1. Ag3Pd4Zn intermetallic [I4/mmm]: ML-r²SCAN plasma frequency ω_p 5.8 eV